Estimates for ideal, clean interfaces

Task: estimate the estimated r²SCAN+rVV10 result for Pnma Co2Si(100) on R-3m RbErO2(10-14) (remark: this method failed a lab check: work of separation).
Answer: work per unit area to separate the interface into two free surfaces 1.7 J/m²

Task: estimate the estimated r²SCAN+rVV10 result for the TaS3(10-2)/Al5C3N(0001) interface (remark: this method failed a lab check: work of separation).
Answer: work per unit area to separate the interface into two free surfaces 0.4 J/m²

Task: estimate the estimated r²SCAN+rVV10 result for P63/mmc AuSn(0001) on Pm-3m MgPd(100).
Answer: work per unit area to separate the interface into two free surfaces 2.6 J/m²

Task: estimate the estimated r²SCAN+rVV10 result for Li(110) on top of anti-anatase-type Mo2N(101) (remark: this method has passed no lab check, and failed one on pairs that react).
Answer: reversible work per unit area to separate the interface into two free surfaces 2.5 J/m²

Task: estimate the estimated r²SCAN+rVV10 result for the ZnCr2O4(100)/AlInP2(100) [zincblende (110)] interface.
Answer: work per unit area to separate the interface into two free surfaces 2.1 J/m²

Task: estimate the estimated r²SCAN+rVV10 result for TiN(001) on LaB6(111) (calcium hexaboride structure) (remark: this method has passed no lab check, and failed one on pairs that react).
Answer: reversible work per unit area to separate the interface into two free surfaces 1 J/m²

Task: estimate the estimated r²SCAN+rVV10 result for the Nb3Ge(100)/RbDyO2(10-14) interface (remark: this method failed a lab check: work of separation).
Answer: work per unit area to separate the interface into two free surfaces 1.7 J/m²

Q: What does estimated r²SCAN+rVV10 give for the Nb5N6(10-10)/BiOF(001) interface (remark: this method failed a lab check: work of separation)?
A: The work per unit area to separate the interface into two free surfaces is 1.6 J/m².

Q: What does estimated r²SCAN+rVV10 give for Pm-3m KMgF3(110) on Fm-3m CaF2(110)?
A: The work per unit area to separate the interface into two free surfaces is 0.8 J/m².

Task: estimate the estimated r²SCAN+rVV10 result for the VTc(110)/Bi2OS2(001) interface (remark: this method failed a lab check: work of separation).
Answer: work per unit area to separate the interface into two free surfaces 2.6 J/m²

Q: What does estimated r²SCAN+rVV10 give for the Pt2Si(100)/Cr2AlC(0001) interface?
A: The work per unit area to separate the interface into two free surfaces is 4.3 J/m².

Task: estimate the estimated r²SCAN+rVV10 result for Tl(0001) on Ga2O3(0001) (corundum structure) (remark: this method failed a lab check: a work of adhesion's change between two substrates).
Answer: reversible work per unit area to separate the interface into two free surfaces 0.8 J/m²

Task: estimate the estimated r²SCAN+rVV10 result for the Ti2N(111)/Ti5Se4(110) interface.
Answer: work per unit area to separate the interface into two free surfaces 2.1 J/m²

Q: What does estimated r²SCAN+rVV10 give for P-6m2 TaN(11-20) on Pbcn V2C(010)?
A: The work per unit area to separate the interface into two free surfaces is 5.1 J/m².

Task: estimate the estimated r²SCAN+rVV10 result for the Au(110)/HfPdSn(100) interface (remark: this method failed a lab check: work of separation).
Answer: work per unit area to separate the interface into two free surfaces 2.8 J/m²

Q: What does estimated r²SCAN+rVV10 give for Mo(110) on top of SiC(10−10) (4H type) (remark: this method failed its lab check)?
A: The reversible work per unit area to separate the interface into two free surfaces is 3.8 J/m².

Q: What does estimated r²SCAN+rVV10 give for the Ir(100)/TmIn3(110) interface?
A: The work per unit area to separate the interface into two free surfaces is 4 J/m².

Q: What does estimated r²SCAN+rVV10 give for the Nb(110)/Cu3Au(111) interface?
A: The work per unit area to separate the interface into two free surfaces is 3.7 J/m².

Q: What does estimated r²SCAN+rVV10 give for Nb(110) on top of MnP-type NiGe(111) (remark: this method has passed no lab check, and failed one on pairs that react)?
A: The reversible work per unit area to separate the interface into two free surfaces is 3.7 J/m².

Q: What does estimated r²SCAN+rVV10 give for the CuBSe2(101)/BiAlO3(11-20) interface?
A: The work per unit area to separate the interface into two free surfaces is 1.1 J/m².

Task: estimate the estimated r²SCAN+rVV10 result for Fm-3m DyH2(111) on Fm-3m SnF3(100) (remark: this method failed a lab check: work of separation).
Answer: work per unit area to separate the interface into two free surfaces 2.3 J/m²

Q: What does estimated r²SCAN+rVV10 give for the TiSi2(001) (Fddd)/Li3P(0001) interface (remark: this method failed a lab check: work of separation)?
A: The work per unit area to separate the interface into two free surfaces is 0.9 J/m².

Task: estimate the estimated r²SCAN+rVV10 result for the NaYS2(0001)/Ag3PSe4(010) interface.
Answer: work per unit area to separate the interface into two free surfaces 0.5 J/m²

Task: estimate the estimated r²SCAN+rVV10 result for Ti(0001) on top of orthorhombic perovskite-type SrSnO3(001) (remark: this method failed a lab check: a work of adhesion's change between two substrates).
Answer: reversible work per unit area to separate the interface into two free surfaces 4.9 J/m²

Task: estimate the estimated r²SCAN+rVV10 result for the NaCl(110)/CaS(100) interface.
Answer: work per unit area to separate the interface into two free surfaces 0.5 J/m²

Q: What does estimated r²SCAN+rVV10 give for I4/mmm VNi3(101) on C2/m Y2Si2O7(110) (remark: this method failed a lab check: work of separation)?
A: The work per unit area to separate the interface into two free surfaces is 1.9 J/m².

Q: What does estimated r²SCAN+rVV10 give for I4/mmm WSi2(110) on P63/mmc Ru(0001)?
A: The work per unit area to separate the interface into two free surfaces is 5.5 J/m².

Q: What does estimated r²SCAN+rVV10 give for the FeNi3(110)/Mo(110) interface?
A: The work per unit area to separate the interface into two free surfaces is 5.3 J/m².

Q: What does estimated r²SCAN+rVV10 give for the Ti3Se4(10-10)/LaBi(100) interface?
A: The work per unit area to separate the interface into two free surfaces is 1.1 J/m².

Task: estimate the estimated r²SCAN+rVV10 result for the BaAgP(0001)/SnTe(111) interface.
Answer: work per unit area to separate the interface into two free surfaces 1.4 J/m²

Task: estimate the estimated r²SCAN+rVV10 result for R-3m Sb(0001) on P21/c XeF3(10-1) (remark: this method failed a lab check: work of separation).
Answer: work per unit area to separate the interface into two free surfaces 1.3 J/m²

Q: What does estimated r²SCAN+rVV10 give for P63/mmc Zr(0001) on I-42d ZnSnP2(101) (remark: this method failed a lab check: work of separation)?
A: The work per unit area to separate the interface into two free surfaces is 3 J/m².